Within ML-r²SCAN, SrCuGe [P213] is found to have an optical dielectric constant (real part, 633 nm) of 4.